Neural-network predictions for known or invented materials (not simulated directly).

We ran ML-r2SCAN on non-crystalline Hf₀.₈₂Al₀.₁Sr₀.₀₈OxNy (N/(N+O) = 0.29) (remark: a learned potential made the glass) and found that its total dielectric constant (electronic + ionic) is 20.2. We ran ML-r2SCAN on non-crystalline Si₀.₉₁Ca₀.₀₉OxNy (N/(N+O) = 0.05) (remark: a learned potential made the glass) and found that its total dielectric constant (electronic + ionic) is 4.86. We ran ML-r2SCAN on amorphous Hf65Ta24Al11 oxide (remark: a learned potential made the glass) and found that its total dielectric constant (electronic + ionic) is 18.0. We ran ML-r2SCAN on amorphous Al78Si16Ti6 oxide (remark: a learned potential made the glass) and found that its total dielectric constant (electronic + ionic) is 8.3. When amorphous Ag54S26Sr20 is calculated with ML-r2SCAN (remark: a learned potential made the glass), the total dielectric constant (electronic + ionic) is 17.1. We ran ML-r2SCAN on amorphous Sc87N10Al3 oxide (remark: a learned potential made the glass) and found that its total dielectric constant (electronic + ionic) is 19.9. When non-crystalline Zn₀.₅₄Ga₀.₃₆In₀.₁O₁.₂₃ is calculated with ML-r2SCAN (remark: a learned potential made the glass), the total dielectric constant (electronic + ionic) is 12.6. We ran ML-r2SCAN on non-crystalline Sn₀.₇Zr₀.₁₉Te₀.₁₁O₂ (remark: a learned potential made the glass) and found that its total dielectric constant (electronic + ionic) is 15.9. We ran ML-r2SCAN on amorphous P33Al19Se38Te10 (remark: a learned potential made the glass) and found that its total dielectric constant (electronic + ionic) is 11.7. When non-crystalline Si₀.₆₅Al₀.₂₅B₀.₁O₁.₈₂₅ is calculated with ML-r2SCAN (remark: a learned potential made the glass), the total dielectric constant (electronic + ionic) is 4.39. We ran ML-r2SCAN on non-crystalline Hf₀.₇₃Al₀.₁₅W₀.₁₂O₂.₀₄₅ (remark: a learned potential made the glass) and found that its total dielectric constant (electronic + ionic) is 16.3. We ran ML-r2SCAN on non-crystalline W₀.₆₅Al₀.₃₅OxNy (N/(N+O) = 0.44) (remark: a learned potential made the glass) and found that its total dielectric constant (electronic + ionic) is 14.3. We ran ML-r2SCAN on non-crystalline Ta₀.₉₇Si₀.₀₃O₂.₄₈₅ (remark: a learned potential made the glass) and found that its total dielectric constant (electronic + ionic) is 18.4. When amorphous Ge52Fe14Se34 is calculated with ML-r2SCAN (remark: a learned potential made the glass), the total dielectric constant (electronic + ionic) is 21.3. We ran ML-r2SCAN on non-crystalline Si₀.₉₈Zr₀.₀₂O₂ (remark: a learned potential made the glass) and found that its total dielectric constant (electronic + ionic) is 3.85. When non-crystalline Si₀.₅₂La₀.₄₂B₀.₀₆OxNy (N/(N+O) = 0.45) is calculated with ML-r2SCAN (remark: a learned potential made the glass), the total dielectric constant (electronic + ionic) is 16.0.